# Values estimated by a neural network for known or invented materials (not calculations)

ML-r2SCAN+rVV10 run on TiTe4 (space group P4/mcc) finished: interband ε2 (1 eV) = 17
ML-r2SCAN+SOC run on monoclinic CdSr2Cl6 (space group P2_1/c, monoclinic) finished: valence spin splitting coefficient α = 0.000 eV Å